Values estimated by a neural network for known or invented materials.

RbTh2Sb3 in P-3m1 | ML-r2SCAN+rVV10 | mh* 0.85 m_0